Approximate values from a learned model for possibly hypothetical materials (not simulated directly):

ML-r²SCAN+rVV10 run on Ca2BiSbO6 (space group Cmc2_1) finished: cohesive energy = 4.98 eV/atom
ML-r²SCAN+rVV10 run on Cs2Li2PuTe4 (space group C2/m) finished: cohesive energy = 3.37 eV/atom